Estimates, from a fitted model

# ML-estimated energy of formation [eV/at.]; ML-estimated Debye temperature θ_D [K]; ML-estimated bulk modulus K [GPa]
Na2SrSn: -0.44 231 25.4
K2Rb3MgPd6F19: -2.3 295 62
Mg(GdH4)2: -0.52 448 67
Mg8SnS6: -1.4 414 59
CaSn5O11: -2.1 488 183
Ag5Mg24: -0.05 330 43.5
Ge3Se: -0.14 234 37.5
CaVO2: -2.8 638 150
Cs3CeSe3: -1.7 132 17.2
Zr2I3: -1.0 164 30.0
SiPt3: -0.59 253 242
Cu3AuSe2: -0.16 182 75
Mg0.99Zn0.01I2: -1.3 156 18.4
MgAl2Se4: -1.2 265 44.3
Zn2GeH2S5: -0.64 298 38.7
Rb2Eu2H2Pt2O9: -1.9 265 73